Estimates, from a fitted model

For each compound: ML-estimated band gap [electron-volts]; ML-estimated characteristic Debye temperature [K]; ML-estimated highest zone-center phonon frequency [cm-1]; ML-estimated formation enthalpy [eV/atom]; ML-estimated bulk modulus K [GPa]
Al0.67Sb1.33Te0.06 is 0.9, 237, 294, -0.21, 46.9
RbZn(LuO$_{2}$)$_{3}$ is 4.7, 349, 690, -3.2, 121
NbBCo$_{3}$O$_{7}$ is 2.6, 478, 1195, -2.0, 137
LaMnGa$_{2}$S$_{6}$ is 2.5, 277, 406, -1.3, 52
CaDy2Hf3O10 is 5.4, 466, 796, -3.8, 170
cubic Zn$_{0.4}$Hg$_{0.6}$Te (F$\bar{4}$3m, No. 216) is 0.45, 160, 179, -0.32, 43.7
V2Bi4Te11 is 0.10, 137, 204, -0.22, 32.4
C7H4S0.8Se0.2 (P21/c) is 2.3, 241, 3190, 0.12, 11.0